Surrogate-model predictions

crystal & space group & system & theory & result \\
\hline
3C-SiC & - & Na on the Si sublattice and an interstitial Mn atom on neighbouring sites & estimated HSE06 & neutral-state association energy 3.96 eV \\
α-Al2O3 & R-3c & Hf_Al-Mo_Al complex & ML-predicted HSE06 & complex binding energy, Hf_Al(+1) + Mo_Al(+1) → Hf_Al–Mo_Al(+2) -0.2 eV \\
m-HfO2 & - & Al_Hf-I_O pair & ML-HSE06 & binding energy evaluated at the conduction band's bottom 1.34 eV \\
wurtzite ZnO & P63mc & nearest-neighbor pair of Si on the Zn site and a C atom occupying a Zn site & ML-predicted HSE06 & binding energy (positive if they attract) (C_Zn(0) + Si_Zn(+2) + e⁻ → C_Zn–Si_Zn(+1)) 0.89 eV \\
SiGe, ordered as zinc blende (the real alloy is random) & - & complex of silicon substituting for germanium and a sodium atom at an interstitial site & ML-estimated HSE06 & binding energy (attraction positive) for Si_Ge(0) + Na_i(+1) → Si_Ge–Na_i(+1) 0.06 eV \\
monoclinic ZrO2 & P21/c & Na atom at an interstitial site beside a V_Zr vacancy & ML-HSE06 & binding energy (positive if they attract) (v_Zr(-4) + Na_i(+1) → v_Zr–Na_i(-3)) 3.02 eV \\
bixbyite In2O3 & Ia-3 & complex of an iodine atom occupying an oxygen site and nitrogen in place of one oxygen atom & ML-predicted HSE06 & fixed-charge binding energy (q = 0) 0.69 eV \\
CuAu-I ordered InGaAs2 & P-4m2 & Cr_i-Mn_i complex, an ordered alloy & surrogate HSE06 & energy released by the reaction Cr_i(+1) + Mn_i(0) + e⁻ → Cr_i–Mn_i(0) 0.59 eV \\
ceria (CeO2) & - & Cu on Ce's site next to Mg on Ce's site & ML-HSE06 & fixed-charge binding energy (q = -4) 0.1 eV \\
hexagonal GaN & - & iron substituting for gallium paired with a lutetium atom occupying a gallium site & estimated HSE06 & binding energy (positive if they attract) (Fermi level at mid-gap) 0.06 eV \\
cassiterite (SnO2) & - & Mg in place of one Sn atom paired with an extra, interstitial Na atom & ML-estimated HSE06 & neutral complex dissociation energy 2.8 eV \\
zinc-blende GaSb & F-43m & interstitial C paired with the Sb vacancy at nearest-neighbour distance & ML-predicted HSE06 & binding energy for E_F pinned at the conduction band's bottom 1.86 eV \\
h-BN & - & Zn_B-H_i pair & ML-HSE06 & binding energy associated with Zn_B(-1) + H_i(+1) → Zn_B–H_i(0) 2.56 eV \\
zinc-blende AlAs & F-43m & La on Al's site next to W on Al's site & ML-estimated HSE06 & binding energy (positive if they attract) (La_Al(0) + W_Al(+2) → La_Al–W_Al(+2)) 0.14 eV \\
germanium & - & first-neighbour pair formed by one N atom in an interstitial position and Ag substituting for Ge & surrogate HSE06 & binding energy (positive if they attract) (between neutral defects) 1.27 eV \\
low quartz (SiO2) & - & Sc substituting for Si paired with a Na atom at an interstitial site & ML-estimated HSE06 & defect-pair binding energy for Sc_Si(-1) + Na_i(+1) → Sc_Si–Na_i(0) 1.32 eV \\
zinc-blende GaAs & F-43m & complex of Hf replacing a Ga atom and a Cu interstitial & estimated HSE06 & binding energy with pair and constituents neutral 0.7 eV \\
β-Si3N4 & P63/m & Al_Si-Ba_Si pair & ML-estimated HSE06 & complex binding energy, Al_Si(0) + Ba_Si(+1) → Al_Si–Ba_Si(+1) 1.02 eV \\
MgO & Fm-3m & Sc at a site normally held by Mg and the Zr_Mg substitutional defect on neighbouring sites & ML-estimated HSE06 & reaction energy gain for Sc_Mg(+1) + Zr_Mg(+2) → Sc_Mg–Zr_Mg(+3) -0.85 eV \\
wurtzite AlN & P63mc & substitutional Te on the N site as a nearest neighbour of the P_N substitutional defect & estimated HSE06 & charge-neutral pair binding energy 0.23 eV \\
bulk 2H-WS2 & - & Ba_W-Nb_W complex & surrogate HSE06 & binding energy for Ba_W(0) + Nb_W(-1) + h⁺ → Ba_W–Nb_W(0) 0.58 eV \\
sinoite (Si2N2O) & - & Ga substituting for Si next to a missing O atom & ML-predicted HSE06 & binding energy (positive if they attract) (Ga_Si(-1) + v_O(0) → Ga_Si–v_O(-1)) 0.81 eV \\
silicon & - & Pd_Si-Se_Si complex & surrogate HSE06 & binding energy of the pair in charge state +1 1.34 eV \\
cubic Sc2O3 & Ia-3 & nearest-neighbour pair of one B atom in place of a host Sc atom and the Zr-on-Sc substitution & surrogate HSE06 & binding energy of the pair in charge state -3 0.45 eV \\
ZrSiO4 & I41/amd & Mg in place of one Si atom beside substitutional Al on the Zr sublattice & ML-HSE06 & neutral binding energy 1.47 eV \\
rutile GeO2 & - & complex of one Zr atom in place of a host Ge atom and one Cl atom in place of a host O atom at nearest-neighbour separation & estimated HSE06 & stabilization energy of the pair in Cl_O(+1) + Zr_Ge(0) → Cl_O–Zr_Ge(+1) -0.02 eV \\
HfZrO4 & Pc & C on Zr's site next to La on Zr's site, an ordered alloy & estimated HSE06 & binding energy, neutral complex from neutral partners 1.26 eV \\
zinc-blende CdTe & - & substitutional Na on the Cd sublattice beside Ag substituting for Cd & ML-HSE06 & binding energy (positive if they attract) (Ag_Cd(0) + Na_Cd(-1) → Ag_Cd–Na_Cd(-1)) 0.07 eV \\
α-SnO & P4/nmm & complex of one Re atom in place of a host Sn atom and interstitial Cr at nearest-neighbour separation & ML-estimated HSE06 & binding energy (positive if they attract) (Re_Sn(+1) + Cr_i(+1) → Re_Sn–Cr_i(+2)) 0.39 eV \\
HfSiO4 & I41/amd & Hf on O's site next to W on Si's site & ML-predicted HSE06 & binding energy (positive if they attract) (Hf_O(+1) + W_Si(+1) → Hf_O–W_Si(+2)) 2.5 eV \\
zinc-blende ZnS & - & N at a site normally held by S immediately neighbouring a single Be interstitial & surrogate HSE06 & binding energy (positive if they attract) (Fermi level at mid-gap) 2.08 eV \\
bromellite (BeO) & - & P_O substitution next to a Sb atom occupying a Be site & ML-HSE06 & binding energy for P_O(+1) + Sb_Be(+3) → P_O–Sb_Be(+4) -0.44 eV \\